formula; functional; remark; estimated Tauc gap [eV]
GeAsSe glass (atomic ratio Ge:As:Se = 29:8:63); ML-r2SCAN with HSE06's shift; "a learned potential made the glass; this method failed a lab check"; 1.53
Si–B–Mg–O glass (20.8 at.% Si, 12.8 at.% B, 2.9 at.% Mg and 63.6 at.% O); ML-r2SCAN with HSE06's shift; "a learned potential made the glass; this method failed a lab check"; 7.60
Ge–Sc–O glass (29.4 at.% Ge, 4.8 at.% Sc and 65.9 at.% O); ML-r2SCAN with HSE06's shift; "a learned potential made the glass; this method failed a lab check"; 4.74
Zr–Si–Te–O glass (24.3 at.% Zr, 7.3 at.% Si, 1.7 at.% Te and 66.7 at.% O); ML-r2SCAN with HSE06's shift; "a learned potential made the glass; this method failed a lab check"; 4.95
Si–K–Sn–O glass (17 at.% Si, 12.2 at.% K, 10.3 at.% Sn and 60.6 at.% O); ML-r2SCAN with HSE06's shift; "a learned potential made the glass; this method failed a lab check"; 4.03
amorphous As27Ta25Ga30Se18; ML-r2SCAN with HSE06's shift; "a learned potential made the glass; this method failed a lab check"; 1.70
Ti–La–Ba–Zr–O glass (17.9 at.% Ti, 12.8 at.% La, 3.3 at.% Ba, 2.6 at.% Zr and 63.4 at.% O); ML-r2SCAN with HSE06's shift; "a learned potential made the glass; this method failed a lab check"; 4.52
TiTaTe glass (atomic ratio Ti:Ta:Te = 22:19:59); ML-r2SCAN with HSE06's shift; "a learned potential made the glass; this method failed a lab check"; 1.57
amorphous Al70Hf30 oxynitride with 20% N; ML-r2SCAN with HSE06's shift; "a learned potential made the glass; this method failed a lab check"; 4.55
Hf–Nb–Al–Si–O glass (18.6 at.% Hf, 6 at.% Nb, 5 at.% Al, 3.6 at.% Si and 66.8 at.% O); ML-r2SCAN with HSE06's shift; "a learned potential made the glass; this method failed a lab check"; 4.47
TiSeS glass (atomic ratio Ti:Se:S = 15:53:32); ML-r2SCAN with HSE06's shift; "a learned potential made the glass; this method failed a lab check"; 1.45
Ta–B–Hf–O glass (17.7 at.% Ta, 7.6 at.% B, 6.3 at.% Hf and 68.4 at.% O); ML-r2SCAN with HSE06's shift; "a learned potential made the glass; this method failed a lab check"; 4.85